The (010) surface of PrZn15Te16AsRh2 (P2/c) was studied in ML-r²SCAN+rVV10, where its γ$_{surf}$ equals 0.5 J/m2. GdCuHg6Mn8Se8S8 (101) (Cm) was studied in ML-r²SCAN+rVV10, where its γ$_{surf}$ equals 0.5 J/m2. A (110) slab of magnesium antimonide (MgSb$_{2}$) (#33) was studied in ML-DFT-r2SCAN, where its γ$_{surf}$ equals 0.4 J/m2. Within ML-r²SCAN+rVV10, a (100) slab of zirconium beryllium phosphide (Zr$_{3}$BeP$_{2}$) (#62) is found to have a γ$_{surf}$ of 2.1 J/m2. Within ML-DFT-r2SCAN, a (201) slab of cadmium orthosilicate (#62) is found to have a γ$_{surf}$ of 0.9 J/m2. Within ML-DFT-r2SCAN, a (114) slab of manganese rhenium technetium oxide (Mn$_{5}$Re$_{2}$Tc$_{3}$O$_{25}$) (#119) is found to have a γ$_{surf}$ of 0.4 J/m2. A (0001) slab of Ca$_{2}$LiC$_{6}$S$_{2}$ (#160) was studied in ML-DFT-r2SCAN, where its γ$_{surf}$ equals 0.2 J/m2. Within ML-DFT-r2SCAN, a (001) slab of Al$_{3}$O$_{3}$N (#62) is found to have a γ$_{surf}$ of 1.8 J/m2. Within ML-r²SCAN+rVV10, a (10$\bar{1}$0) slab of BaGaBO$_{3}$F$_{2}$ (#176) is found to have a γ$_{surf}$ of 1.0 J/m2. A (10$\bar{1}$3) slab of Hf-Zn-Sn compound Hf$_{4}$ZnSn$_{2}$ (#194) was studied in ML-DFT-r2SCAN, where its γ$_{surf}$ equals 1.7 J/m2. A (102) slab of Ga$_{2}$SiTe (#122) was studied in ML-DFT-r2SCAN, where its γ$_{surf}$ equals 0.7 J/m2. Within ML-DFT-PBEsol, the (111) surface plane of Li-Cu-Ru compound LiCuRu2 (Cmme, #67) is found to have a γ$_{surf}$ of 1.7 J/m2. The (01-12) surface of NaSn2(AsO4)3 (R-3c) was studied in ML-DFT-r2SCAN, where its γ$_{surf}$ equals 0.9 J/m2. A (001) slab of barium copper oxide (BaCu$_{6}$O$_{6}$) (#88) was studied in ML-DFT-r2SCAN, where its γ$_{surf}$ equals 0.8 J/m2. Within ML-r²SCAN+rVV10, the (21-31) surface of HgPt2S3 (R-3m) is found to have a γ$_{surf}$ of 0.7 J/m2. Within ML-DFT-r2SCAN, the (0001) surface of NaSc3Sn4 (R-3m) is found to have a γ$_{surf}$ of 0.4 J/m2. A (010) slab of Fe-Ni compound Fe$_{3}$Ni$_{2}$ (#53) was studied in ML-DFT-r2SCAN, where its γ$_{surf}$ equals 2.5 J/m2. A (100) slab of iron tin fluoride (FeSnF$_{4}$) (#14) was studied in ML-r²SCAN+U, where its γ$_{surf}$ equals 0.2 J/m2. A (01$\bar{1}$8) slab of SbTiCu$_{2}$As$_{3}$ (#160) was studied in ML-DFT-r2SCAN, where its γ$_{surf}$ equals 0.5 J/m2. Within ML-DFT-r2SCAN, the (112) surface of Fr2NaEuF6 (I-42m) is found to have a γ$_{surf}$ of 0.4 J/m2. A (010) slab of nickel gallium oxide (Ni$_{2}$Ga$_{2}$O$_{5}$) (#2) was studied in ML-DFT-r2SCAN, where its γ$_{surf}$ equals 1.1 J/m2. Within ML-DFT-r2SCAN, a (0001) slab of Ir$_{4}$CuGa$_{3}$Zn$_{5}$Li$_{4}$ (#166) is found to have a γ$_{surf}$ of 1.0 J/m2. The (100) surface of Co3Fe7 (C2/m) was studied in ML-DFT-r2SCAN, where its γ$_{surf}$ equals 2.7 J/m2. Within ML-DFT-r2SCAN, the (001) surface of HfSn2N4 (C2/m) is found to have a γ$_{surf}$ of 1.0 J/m2.